Rough figures, taken from calculations and perturbed at random

monoclinic HfO2, Ti on Hf's site next to a vacancy of Hf; approximate HSE06 (remark: some electrons of Ti_Hf–v_Hf(-5) may be the host's own; Ti_Hf–v_Hf(-5) may not be converged; Ti_Hf–v_Hf can rearrange into a lower defect; v_Hf(-4) may not be converged); binding energy (positive if they attract) (Ti_Hf(-1) + v_Hf(-4) → Ti_Hf–v_Hf(-5)): -0.4 eV
SiC (P63mc), Fe migration by the interstitial mechanism, 4H, charge 0, unpaired electrons: 2; approximate r2SCAN; migration barrier (within the (0 0 1) plane): 2.37 eV